The following values are all machine-learning estimates of the named functional's results, rather than calculations or measurements. Some random noise has been added.

The table lists the ML-predicted HSE pair binding energy for neutral defects (energy cost of separating the pair) for the F-S pair (F(Ge)–S(i)) in diamond-cubic germanium (Fd-3m) as about 2.8 eV.
For the Pt interstitial placed at the molybdenum-on-silicon(110) interface (remark: an idealized interface), the interface segregation energy (referenced to the dopant inside the semiconductor, negative if the best interface site attracts it) expected from ML-predicted r²SCAN is about -2.5 eV.
The pair binding energy (neutral charge states, negative if unbound) obtained with ML-predicted HSE for a complex of a vacancy on the Mo sublattice and the Si_Mo substitutional defect at nearest-neighbour separation in monolayer molybdenum ditelluride is about 1.0 eV.
Result for substitutional ruthenium paired with a sulfur interstitial in diamond cubic elemental silicon, ML-predicted HSE level, binding energy (neutral pair from neutral constituents, positive if bound): about 1.4 eV.
Within the ML-predicted HSE approximation, the binding energy (positive if they attract) (between neutral defects) for Li on Ga's site next to Sc on Ga's site in β-Ga2O3 (C2/m) takes the value 0.32 eV.
For a system consisting of the C-Na pair (Cᵢ–Na_Si) in zinc blende Si₀.₅Ge₀.₅ (F4̄3m, an ordered alloy), the ML-predicted HSE complex binding energy for neutral pair from neutral constituents (isolated defects minus complex) is about 2.8 eV.
As for copper(111) deposited over a sheet density of 6.4e14 O atoms per cm² on dinickel silicide (210) (remark: this method has passed no lab check, and failed one on pairs that react), the relaxed separation work (lower of the values for leaving the impurity on the film or on the substrate) with ML-predicted r²SCAN+rVV10 comes out at about 1.2 J m-2.
If ML-predicted r²SCAN+rVV10 is used for Pt3Sn(111) on indium tantalate (010) with a sheet density of 1.0e15 N atoms per cm² trapped beneath the film (remark: this method failed a lab check: a work of adhesion's change between two substrates), the resulting relaxed interfacial work of separation is about 0.2 J m-2.
For the titanium–lanthanum complex (Ti<sub>Ge</sub>–La<sub>Ge</sub>) in diamond-cubic Ge (Fd-3m), we find the ML-predicted HSE binding energy (neutral defects, positive means attraction) to be 2.5 eV.
The value we adopt for the ML-predicted HSE total association energy (energy released when the vacancy and all dopants come together, all species neutral) of a vacancy decorated with one Al and three Ga on adjacent substitutional sites in diamond-cubic Ge is 2.19 eV.
The entry for a film of silver(001) on tungsten disilicide (001) with B at a coverage of 3/4 ML at the interface (remark: not checked against measurements) records the ML-predicted r²SCAN relaxed film-substrate work of separation as 1.5 J m-2.
Density functional theory with ML-predicted HSE puts the binding energy E$_b$ for neutral pair from neutral constituents (positive if bound) for the Mo$_{i}$-Se$_{Ge}$ complex in α-germanium at 0.89 eV.
Evaluating the relaxed separation work for a film of CuAu(101) on tungsten trioxide (001) with 5.5 atoms of P per square nanometre at the interface (remark: this method failed a lab check: a work of adhesion's change between two substrates) with ML-predicted r²SCAN+rVV10 gives 0.6 J m-2.
With the ML-predicted r²SCAN+rVV10 functional, the separation energy per unit area (after relaxation, impurity kept on the side that minimizes the energy) for cadmium(0001) deposited over Cr impurities at 1.1e15 cm⁻² on Al-ended aluminum diboride (0001) (remark: this method has passed no lab check, and failed one on pairs that react) works out to 2.3 J m-2.
If you need the binding energy (positive if they attract) (between neutral defects) for a H interstitial defect paired with Sr incorporated on the Si sublattice in zinc-blende Si<sub>0.5</sub>Ge<sub>0.5</sub> (compositionally ordered alloy), ML-predicted HSE gives about 2.13 eV.
If you need the association energy for neutral pair from neutral constituents (energy released on pairing) for interstitial Ru next to interstitial Ta in 4H-SiC (P63mc), ML-predicted HSE gives about 2.89 eV.
The ML-predicted HSE result for the stepwise interstitial binding energy of an extra F atom between lattice sites bound to a vacant site bordered by four Se in substitutional positions in diamond cubic Si (Fd-3m) (remark: all defects neutral) is about 1.4 eV.
Applied to the Hf-P pair (HfGe–PGe) in diamond-cubic germanium, ML-predicted HSE gives the complex binding energy for neutral pair from neutral constituents (energy cost of separating the pair) as 1.21 eV.
